Rough figures, taken from calculations and perturbed at random

When Na on the Mg sublattice in the first coordination shell of the Ga-on-Mg substitution in periclase (MgO) is calculated with approximate HSE06, the pair binding energy (Ga_Mg(+1) + Na_Mg(-1) → Ga_Mg–Na_Mg(0)) is 0.19 eV. When the nearest-neighbour configuration of Ti on the Ga sublattice and substitutional Sn on the Ga site in monoclinic Ga2O3 is calculated with approximate HSE06, the binding energy associated with Sn_Ga(+1) + Ti_Ga(0) → Sn_Ga–Ti_Ga(+1) is -0.2 eV. We ran approximate HSE on vanadium at the Si position neighboring Mg at the Si position in 4H-SiC [P6_3mc] and found that its (2-/1-) thermodynamic transition level above the valence band edge is 2.28 eV. We ran approximate HSE06 on a N atom occupying an O site next to Ta at a Zr site in monoclinic ZrO2 (remark: N_O–Ta_Zr(+6) may not be converged) and found that its association energy for N_O(+5) + Ta_Zr(+1) → N_O–Ta_Zr(+6) is -1.38 eV. We ran approximate r2SCAN on H interstitial [-1] in θ-Al2O3 and found that its diffusion barrier (along [0 1 0]) is 1.45 eV. When the nearest-neighbour configuration of Mg at a site normally held by Hf and a single F atom replacing O in polar orthorhombic HfO2 is calculated with approximate HSE06, the binding energy (attraction positive) for F_O(-1) + Mg_Hf(-2) → F_O–Mg_Hf(-3) is 0.72 eV. When the Nb_Mo substitutional defect immediately neighbouring the H interstitial in 2H-MoS2 [P63/mmc] is calculated with approximate HSE06, the binding energy when E_F lies at mid-gap is 0.53 eV. We ran approximate HSE06 on the Mg_Si-O_i complex in β-Si3N4 (remark: Mg_Si–O_i can rearrange into a lower defect) and found that its binding energy (positive if they attract) (Mg_Si(-1) + O_i(0) → Mg_Si–O_i(-1)) is 1.25 eV. We ran approximate HSE06 on a complex of zinc substituting for copper and a copper vacancy in Cu2O [Pn-3m] (remark: the host may rearrange around v_Cu(0)) and found that its binding energy of the neutral pair is 2.37 eV. When interstitial O in hexagonal La2O3 [P-3m1] is calculated with approximate HSE06, the 0/-2 level, VBM-referenced is 2.16 eV. When Ga on In's site next to Zn on In's site in bixbyite In2O3 is calculated with approximate HSE06 (remark: the host may rearrange around Ga_In–Zn_In(+1)), the energy of the +1/0 transition above the valence band top is 0.39 eV. We ran approximate HSE06 on the F_O-N_O pair in Hf0.5Zr0.5O2 in hafnia's polar orthorhombic form, with Hf and Zr in alternate (001) planes and found that its thermodynamic charge transition level (-1/-2) from the valence band is 5.66 eV. When a complex of a Cd_Ga substitution and interstitial F in alpha-GaN is calculated with approximate HSE06 (remark: Cd_Ga–F_i(+1) can rearrange into a lower defect; Cd_Ga–F_i can rearrange into a lower defect; F_i can rearrange into a lower defect), the binding energy evaluated at the valence band's top is 0.41 eV. We ran approximate HSE06 on the Sn_Ga-V_As complex in zinc-blende GaAs [F-43m] (remark: Sn_Ga–v_As can rearrange into a lower defect; v_As can rearrange into a lower defect) and found that its binding energy (positive if they attract) (Sn_Ga(+1) + v_As(-1) → Sn_Ga–v_As(0)) is 1.36 eV. When Sn in place of one In atom next to a H interstitial in CuAu-I ordered InGaAs2 (an ordered alloy) is calculated with approximate HSE06, the energy released by the reaction Sn_In(+1) + H_i(+1) → Sn_In–H_i(+2) is 0.04 eV.